Formula & Space group & Theory & Bulk modulus [GPa] \\
\hline
C6Cl4CsN5 & P-1 & ML-r²SCAN+rVV10 & 13 \\
RbNa5P2 & Pc & ML-r²SCAN+rVV10 & 21 \\
Ta2GeZn5 & I4/mmm & ML-PBEsol & 146 \\
LaAg(BF4)6 & R-3 & ML-r²SCAN & 15 \\
Ca3Mn3Si6RuRh2 & I-4m2 & ML-r²SCAN & 103 \\
Eu2Zn2As3 & C2/m & ML-r²SCAN+D4 & 58 \\
Ti4VC3N3 & P6_3/mcm & ML-r²SCAN & 278 \\
BaHf12Mg2O27 & C2/m & ML-r²SCAN & 143 \\
Ni2CoF6 & P4_2/mnm & ML-r²SCAN+U & 124 \\
NH4VP2O7 & P2_1/c & ML-r²SCAN+U & 53 \\
Fe2OsGa & P4/nmm & ML-r²SCAN & 197 \\
Ti6CuAl5 & Cmmm & ML-LDA & 130 \\